# Neural-network predictions for possibly hypothetical materials

We ran ML-r²SCAN on amorphous Sb47In53 (remark: a learned potential made the glass) and found that its static dielectric constant is 29.